* Sc₃CoC₄ in contact with Ge (111): ML-r2SCAN interface energy 0.14 J/m²
* K₃U₄O₁₂ (No. 166): ML-HSE06 predicted band gap 2.87 eV
* amorphous Zr73Si18In9 oxide: ML-r2SCAN (remark: a learned potential made the glass) static dielectric constant 18.5
* CsKNa₂H₄S₄ (No. 87): ML-HSE06 with spin-orbit coupling where it matters, over all directions electron effective mass 0.42 electron masses
* Y₂CdSe₄ (No. 227): ML-r2SCAN shear modulus 19.4 GPa
* zirconium monoboride(130) surface (No. 63): ML-r2SCAN adsorption energy of O by r2SCAN -3.17 eV
* K₂LiCaBr₅ (No. 36): ML-r²SCAN+rVV10 formation energy -2.06 eV per atom
* Gd6UO12 (R-3): ML-r2SCAN static dielectric constant 17.1
* AgMg (110) in contact with Ti-ended Ti₃SiC₂ (0001): ML-r²SCAN+rVV10 (remark: this method failed a lab check) work of separation 3.05 J/m²
* Ru2Si on c-BN(110): ML-r2SCAN interface energy 3.84 J/m²
* Tl₂MgSiTe₄ (No. 121): ML-r2SCAN bulk modulus 23.2 GPa
* bcc beryllium(110) surface: ML-RPBE adsorption energy of CO by RPBE -1.11 eV
* Sr₁₅Ca₅Ti₄Au₁₆ (No. 123): ML-r2SCAN plasma frequency 2.22 eV
* Fm-3m PbSe(110) on R-3m CaGa2As2(11-20): ML-r²SCAN+rVV10 (remark: this method failed a lab check) work of separation 0.85 J/m²
* PtSeS (No. 160): ML-r2SCAN mean lattice thermal conductivity with one isotope of each element at 300 K by the Boltzmann equation in r2SCAN 64 W/(m K)
* Sr₂MnCrO₃S (No. 129): ML-r2SCAN shear modulus 59 GPa